# Properties predicted by machine learning for possibly hypothetical materials (not calculations)

Crystal; Space group; System; Functional; VBM depth below vacuum [eV]
K2H2S; I4/mmm; (100) surface, from the bulk band edges; ML-HSE06; 4.5
(110)-oriented trirutile Ta2VO6 surface; -; from the bulk band edges; ML-r2SCAN; 5.0
(20-1)-oriented Hf2O(PO4)2 surface; C2/m; from the bulk band edges; ML-r2SCAN; 8.3
(111)-oriented MgSi7C7 surface; Fmm2; from the bulk band edges; ML-r2SCAN; 5.1
SrCuP2O7; I41md; (110) surface, from the bulk band edges; ML-HSE06; 8.0
(411)-oriented Ca2SiTe4 surface; Pmc2_1; from the bulk band edges; ML-r2SCAN+rVV10; 5.5
(001)-oriented YTa3O9 surface; P2_1; from the bulk band edges; ML-r2SCAN; 7.3
(01-12)-oriented BaGe4(VO4)6 surface; R-3; from the bulk band edges; ML-HSE06; 9.8
(105)-oriented Ba2Na2NiO2S2 surface; I4/mmm; from the bulk band edges; ML-r2SCAN; 3.5
(111)-oriented Co2Ge2O7 surface; C2/m; from the bulk band edges; ML-HSE06; 8.5
(10-14)-oriented Sc2(MoO4)3 surface; R-3; from the bulk band edges; ML-r2SCAN+U; 8.6
(11-23)-oriented KSbTeO6 surface; P312; from the bulk band edges; ML-r2SCAN; 7.9